A fitted model's guesses for materials that may not exist

[ML-r²SCAN+rVV10] Fm-3m YH2(111) on Pnma TcP3(100) (remark: this method failed a lab check): ideal work of separation (W_sep) = 2.08 J/m²
[ML-r²SCAN+rVV10] MgAlAsTe in R3m, temperature: 300: Tr(κ_L)/3 of the isotopically pure material at 300 K (BTE, r2SCAN functional) = 24.1 W/mK
[ML-r2SCAN meta-GGA] tetragonal Ga3AgAs2Se2 in P-4m2: ε_s = 12.6
[ML-r²SCAN+rVV10 with HSE06 band edges] Os(0001) coating on ZnAl2O4(001): Schottky barrier to the conduction band = 2.87 eV